Machine-learning estimates for real and hypothetical materials

crystal & symmetry & system & theory & remark & result \\
\hline
amorphous La-Ti-Mg-O-N (cation ratio La:Ti:Mg = 60:21:19, N/(N+O) = 0.2) & - & - & ML-r²SCAN with HSE06's shift & a learned potential made the glass; this method failed a lab check & estimated Tauc gap energy E$_T$ 3.5 eV \\
hexagonal FeNi$_6$As$_2$ & No. 189 & - & ML-DFT (r2SCAN) & - & shear modulus 52 GPa \\
monoclinic Sn$_2$Ga$_6$Zn$_3$Sc$_{10}$Ca$_2$ & No. 9 & - & ML-DFT (r2SCAN) & - & ΔH$_f$ -0.6 eV/atom \\
amorphous SiYSrTiO$_x$ (Si:Y:Sr:Ti = 61:17:15:7) & - & - & ML-DFT (r2SCAN) & a learned potential made the glass & formation energy per atom (ΔE$_f$) -3.2 eV/atom \\
orthorhombic AgZn$_4$As$_3$O$_{12}$ & No. 22 & - & ML-DFT (r2SCAN) & - & incompressibility 108 GPa \\
Pm-3m ScAl3(110) on I4/mmm Sr3Ti2O7(001), fit 2 & - & - & ML-r²SCAN+rVV10 with HSE06 band edges & this method failed a lab check & electron Schottky barrier 0.0 eV \\
GeNb2MoO10 & P21 & - & ML-rev-vdW-DF2 & - & estimated energy gap 1.9 eV \\
amorphous Al60Si36Zr4 oxide & - & - & ML-r²SCAN with HSE06's shift & a learned potential made the glass; this method failed a lab check & estimated Tauc gap energy E$_T$ 5.9 eV \\
Ho4Si2O7S3 & P-1 & - & ML-DFT (r2SCAN) & 4f levels left out & estimated energy gap 3.1 eV \\
V4Co3Ni18Mo3Pt8 & P4/mbm & - & ML-DFT (r2SCAN) & - & ΔH$_f$ -0.2 eV/atom \\
tetragonal Li$_2$GeP$_2$ & No. 122 & neutral phosphorus vacancy, P-rich limit & ML-DFT (r2SCAN) & - & formation enthalpy 1.9 eV \\
gallium nitride (10-10)–LaNi$_3$ interface & - & - & ML-r²SCAN with HSE06 band edges & this method failed a lab check & electron Schottky barrier 1.1 eV \\
rhombohedral Bi$_3$SbCl$_{12}$O$_4$ & No. 166 & - & ML-r²SCAN+rVV10 & - & electron effective mass 1.4 mₑ \\
cubic CaSc$_3$O$_3$Ta & No. 221 & - & ML-DFT (r2SCAN) & - & estimated energy gap 0.0 eV \\
tetragonal SnIn$_2$ZnN$_4$ & No. 121 & - & ML-r²SCAN+rVV10 & - & average LTC at 300 K excluding isotope scattering, from r2SCAN Boltzmann transport calculations 53 W/m·K \\
Hf3Be on amorphous Al2O3 & - & - & ML-DFT (r2SCAN) & a learned potential made the glass; this method failed a lab check & effective workfunction Φ$_{eff}$ 3.7 eV \\
GaAs$_{0.125}$Sb$_{0.875}$/In$_{0.8125}$Al$_{0.1875}$As$_{0.875}$P$_{0.125}$ heterojunction on a (001) InP substrate & - & - & ML-HSE06+SOC & this method failed a lab check & CBO (In$_{0.8125}$Al$_{0.1875}$As$_{0.875}$P$_{0.125}$ relative to GaAs$_{0.125}$Sb$_{0.875}$) -0.6 eV \\
trigonal Rh$_7$Pt$_{32}$RuNi$_{24}$ & No. 156 & - & ML-DFT (r2SCAN) & - & incompressibility 242 GPa \\
thallium(0001)/silicon nitride (0001) (β-silicon nitride type) interface & - & - & ML-r²SCAN+rVV10 & this method failed a lab check & work of separation W$_{sep}$ 0.7 J m-2 \\
rhombohedral Pt$_7$NiMg$_{32}$Se$_4$S$_{28}$ & No. 160 & - & ML-DFT (r2SCAN) & - & static k value 13 \\
orthorhombic ZrScCoO$_5$(010) & No. 55 & from the bulk band edges & ML-r²SCAN+U & - & E$_{vac}$ − E$_{VBM}$ 6.9 eV \\
HfVO3 & Pnma & - & ML-HSE06, on the structure from r²SCAN+rVV10 & - & optical dielectric constant ε$_∞$ calculated with HSE06 5.2 \\
trigonal RhPt$_3$Te$_8$ & No. 162 & - & ML-r²SCAN+rVV10 & - & incompressibility 56 GPa \\
molybdenum(110)/rock salt-type zirconium nitride (110) interface & - & - & ML-r²SCAN+rVV10 & this method failed a lab check & work of separation W$_{sep}$ 3.9 J m-2 \\
amorphous Sb32S29Se39 & - & - & ML-r²SCAN+D3 & a learned potential made the glass & estimated energy gap excluding band tails 1.2 eV \\
orthorhombic In$_3$V$_2$Mg(001) & No. 63 & - & ML-DFT (r2SCAN) & - & work function φ 4.1 eV \\
amorphous La43Si27Al22Hf8 oxide & - & - & ML-r²SCAN with HSE06's shift & a learned potential made the glass; this method failed a lab check & estimated Tauc gap energy E$_T$ 6.0 eV \\
calcium stannate/lead metastannate heterojunction on a (001) LaLuO$_3$ substrate & - & - & an ML model of a dielectric-dependent hybrid+SOC & this method failed a lab check & VBO (CaSnO$_3$ relative to PbSnO$_3$) -1.0 eV \\
amorphous In-Zn-O (cation ratio In:Zn = 71:29) & - & - & ML-r²SCAN+rVV10 & a learned potential made the glass & formation energy per atom (E$_{form}$) -1.7 eV/atom \\
hexagonal Al$_7$In$_8$CuO$_{24}$ & No. 187 & - & ML-hybrid DFT (HSE06) & - & high-frequency dielectric constant ε$_∞$ 4.1 \\
amorphous Ge–As–Te–Se (20 at.% Ge, 8 at.% As, 48 at.% Te and 24 at.% Se) & - & - & ML-r²SCAN+D3 & a learned potential made the glass & estimated energy gap excluding band tails 1.1 eV \\
Pd & Fm-3m & dilute Ga solute & ML-DFT (r2SCAN) & - & solution enthalpy referenced to the pure solute element -2.0 eV \\